Output of a DFT surrogate for materials that may not exist.

Within ML-r²SCAN+rVV10, tetragonal Ca2ZnN2(001) with an orthorhombic SrSi6N8(010) overlayer is found to have an interface dipole of 3.37 eV. cubic GeTe(100) with a cubic ZnS(110) overlayer was studied in ML-r²SCAN+rVV10, where its interface dipole equals 0.48 eV. Within ML-r²SCAN+rVV10, orthorhombic PdSe2(001) with an orthorhombic Sb2Se3(100) overlayer is found to have an interface dipole of -0.13 eV. monoclinic GdNbO4(110) with a cubic BaO(100) overlayer was studied in ML-r²SCAN+rVV10, where its interface dipole equals -1.24 eV.